K6Co2O5 in P42/mnm
functional: ML-r²SCAN+U and HSE06
real part of the refractive index: 1.7